Estimates for ideal, clean interfaces

Calculations on Pm-3m TmAu(110) on Cmc21 WP2(010) with ML-predicted r2SCAN+rVV10 yield a work of separation of 2.51 J/m².

Calculations on I4/mmm TiGa3(001) on P63/mmc Er(0001) with ML-predicted r2SCAN+rVV10 yield a work of separation of 3.16 J/m².